Task: estimate the ML-r²SCAN+U result for a zinc difluoride(1 1 0) slab (No. 136) (from the bulk band edges).
Answer: ionization energy 9.3 eV

Q: What does ML-HSE06 give for a (NH4)3Ga2(AsO4)3(1 1 0) slab (No. 15) (from the bulk band edges)?
A: The ionization energy is 7.7 eV.

Task: estimate the ML-r2SCAN result for the (110) surface of BiAgW2O8 (C2/m) (from the bulk band edges).
Answer: ionization energy 6.8 eV

Task: estimate the ML-HSE06 result for the (101) surface of Al4Ge3O12 (P21212) (from the bulk band edges).
Answer: ionization energy 8.8 eV

Q: What does ML-HSE06 give for a calcium sodium phosphate(1 3 0) slab (No. 63) (from the bulk band edges)?
A: The ionization energy is 6.8 eV.

Q: What does ML-HSE06 give for a TbTeF(10-14) slab (No. 160) (from the bulk band edges) (remark: 4f levels left out)?
A: The ionization energy is 5.3 eV.

Task: estimate the ML-HSE06 result for a (0 0 1)-oriented surface of GaRu3O9 (gallium ruthenium oxide) (No. 11) (from the bulk band edges).
Answer: ionization energy 7.9 eV

Task: estimate the ML-r2SCAN result for the (10-17) surface of NaRhO2 (R-3m) (from the bulk band edges).
Answer: ionization energy 3.6 eV

Q: What does ML-r²SCAN+U give for a (0 0 1)-oriented surface of Ba3Al2O6 (barium aluminum oxide) (No. 139) (from the bulk band edges)?
A: The ionization energy is 3.2 eV.

Q: What does ML-HSE06 give for the (10-11) surface of Li2CdTe2 (R3m) (from the bulk band edges)?
A: The ionization energy is 5.4 eV.

Q: What does ML-HSE06 give for the (210) surface of AsSbS3 (Pnma) (from the bulk band edges)?
A: The ionization energy is 5.9 eV.

Task: estimate the ML-HSE06 result for a (3 1 0)-oriented surface of Li2Mg2HfO5 (lithium magnesium hafnium oxide) (No. 12) (from the bulk band edges).
Answer: ionization energy 6.4 eV

Task: estimate the ML-r2SCAN result for a (11-20)-oriented surface of NaCuGa2O4 (sodium copper gallium oxide) (No. 187) (from the bulk band edges).
Answer: ionization energy 4.2 eV

Q: What does ML-HSE06 give for a Ra3SiO5(3 2 1) slab (No. 140) (from the bulk band edges)?
A: The ionization energy is 3.5 eV.

Q: What does ML-HSE06 give for the (110) surface of TlHgMo2O8 (P4/nnc) (from the bulk band edges)?
A: The ionization energy is 7.9 eV.

Task: estimate the ML-r2SCAN result for the (110) surface of C7H13NO2S2 (P21) (from the bulk band edges).
Answer: ionization energy 5.6 eV

Task: estimate the ML-HSE06 result for the (011) surface of Cs2Li2GeO4 (P-1) (from the bulk band edges).
Answer: ionization energy 4.3 eV

Task: estimate the ML-r²SCAN+rVV10 result for the (110) surface of NdBr3 (Cmcm) (from the bulk band edges) (remark: 4f levels left out).
Answer: ionization energy 7.1 eV

Q: What does ML-HSE06 give for a Fe3Ge2O8(1 0 0) slab (No. 14) (from the bulk band edges)?
A: The ionization energy is 7.0 eV.

Q: What does ML-r2SCAN give for an AgPN2(1 1 2) slab (No. 122) (from the bulk band edges)?
A: The ionization energy is 5.9 eV.

Q: What does ML-r²SCAN+U give for a copper metavanadate(0 0 1) slab (No. 12) (from the bulk band edges)?
A: The ionization energy is 7.2 eV.

Q: What does ML-r2SCAN give for a (1 1 0)-oriented surface of Bi2TiO5 (bismuth titanium oxide) (No. 36) (from the bulk band edges)?
A: The ionization energy is 5.6 eV.

Task: estimate the ML-HSE06 result for a ZrOSe(1 0 0) slab (No. 129) (from the bulk band edges).
Answer: ionization energy 5.6 eV

Q: What does ML-r²SCAN+U give for a (1 1 1)-oriented surface of TiY2O4 (titanium yttrium oxide) (No. 227) (from the bulk band edges)?
A: The ionization energy is 3.4 eV.